Machine-learning estimates, not calculations

Task: estimate the estimated r2SCAN+rVV10 result for a cubic Pt(100)/tetragonal Pt2Si(101) stack.
Answer: work of separation 3.43 J/m²

Task: estimate the estimated r2SCAN+rVV10 result for a tetragonal Sr2Nb5O9(001)/tetragonal Fe2B(101) stack.
Answer: work of separation 2.13 J/m²

Task: estimate the estimated r2SCAN+rVV10 result for Pt(001)/tetragonal zirconia-structured HfO2(001) (remark: this method failed a lab check: a work of adhesion's change between two substrates).
Answer: work of separation 1.32 J/m²

Task: estimate the estimated r2SCAN+rVV10 result for a cubic NiSi2(111)/tetragonal MnPt(110) stack.
Answer: work of separation 3.19 J/m²

Task: estimate the estimated r2SCAN+rVV10 result for an orthorhombic Cu3Al(100)/hexagonal AlTi4N3(0001) stack.
Answer: work of separation 4.3 J/m²

Task: estimate the estimated r2SCAN+rVV10 result for Pm-3m CoAl(100) on P-3m1 Ti2O(01-11).
Answer: work of separation 4.93 J/m²

Q: What does estimated r2SCAN+rVV10 give for an orthorhombic NiSi(011)/cubic TmTl(110) stack?
A: The work of separation is 2.73 J/m².

Task: estimate the estimated r2SCAN+rVV10 result for a cubic CdO(100)/orthorhombic Si2CN4(100) stack.
Answer: work of separation 1.93 J/m²

Q: What does estimated r2SCAN+rVV10 give for a cubic Ni3Si(110)/orthorhombic BaBr2(001) stack (remark: this method failed a lab check: work of separation)?
A: The work of separation is 0.95 J/m².

Q: What does estimated r2SCAN+rVV10 give for an orthorhombic BaPdS2(010)/orthorhombic InGaN2(010) [wurtzite (10-10)] stack?
A: The work of separation is 1.6 J/m².

Q: What does estimated r2SCAN+rVV10 give for a rhombohedral Bi(01-15)/cubic NbC(100) stack?
A: The work of separation is 0.76 J/m².

Q: What does estimated r2SCAN+rVV10 give for a hexagonal Be(10-11)/cubic PrPt2(111) stack?
A: The work of separation is 3.09 J/m².